| Crystal | Symmetry | Theory | Remark | Result |
|---|---|---|---|---|
| YCo3Ga2 | P6/mmm | ML-DFT-r2SCAN | - | Drude plasma frequency 3.01 eV |
| O6 Pa2 Pb1 | P3̄m1, no. 164 | ML-DFT-r2SCAN | - | predicted Eg 2.52 eV |
| crystalline Hf3MoC4 on amorphous HfO2 | - | ML-DFT-r2SCAN | a learned potential made the glass; this method failed a lab check | effective metal work function 4.12 eV |
| a-Al₃₇Se₆₃ (at.%) | - | ML-r²SCAN with HSE06's shift | a learned potential made the glass; this method failed a lab check | predicted Tauc gap energy ET 2.71 eV |
| Ba2Nd2Cu2Ti2O11 | P4/mmm | ML-DFT-r2SCAN | - | electron effective mass m* 1.03 mₑ |
| interface between Sc₀.₈Ta₀.₂S₁.₇ and SiGe₃ | - | ML-r²SCAN with hybrid band edges | a learned potential made the glass; this method failed a lab check | electron injection barrier 1.21 eV |
| Cd1 H2 O7 Ta2 | Amm2, no. 38 | ML-r²SCAN+rVV10 | - | predicted Eg 2.95 eV |
| interface between Al₀.₆Ta₀.₄O₁.₉ and 1L-MoTe₂ | - | ML-r²SCAN with hybrid band edges | a learned potential made the glass; this method failed a lab check | electron injection barrier 1.07 eV |
| Nb1 Ni2 S5 | I4/mmm, no. 139 | ML-DFT-r2SCAN | - | bulk modulus 62 GPa |
| C4 Cu1 N4 Ni1 | Cmcm, no. 63 | ML-DFT-HSE06 | - | high-frequency dielectric constant 2.97 |
| a-(SiO₂)₀.₆₁₁(SrO)₀.₃₅₂(Al₂O₃)₀.₀₃₆ | - | ML-DFT-r2SCAN | a learned potential made the glass | εs 7.6 |
| CsRbCo2Cl6 | C2/c | ML-r²SCAN+U+rVV10 | - | predicted Eg 3.47 eV |